Estimates, from a fitted model

# ML-estimated formation enthalpy [eV/atom]; ML-estimated volume per atom [Å³]; ML-estimated thermal conductivity [W/m·K]; ML-estimated melting point T_m [K]; ML-estimated Debye temperature [K]
GaN₃ is 0.31 13.12 10.1 739 410
hexagonal As₄Ir₅ [P6₃/mcm, #193] is -0.28 15.73 6.6 1539 260
La₄YCuIr is -0.38 29.6 0.64 1008 160
Rb₂LiNbO₄ is -2.5 18.13 1.08 1208 240
TaPt is -0.65 16.00 38.0 2592 300
Nb₅Al is -0.15 17.62 12.0 1952 310
Ga₃Fe₅ is -0.15 12.93 10.6 1267 360
Te₄N₇ is 0.71 19.00 5.2 571 200